Machine-learning estimates, not calculations

compound & system & theory & result \\
\hline
monoclinic HfO2 & F on O's site next to interstitial Li & ML-predicted HSE06 & neutral binding energy 0.73 eV \\
4H-SiC & substitutional F on the Si sublattice next to interstitial Cu & ML-estimated HSE06 & binding energy of the complex formed via F_Si(-1) + Cu_i(+1) → F_Si–Cu_i(0) 2.53 eV \\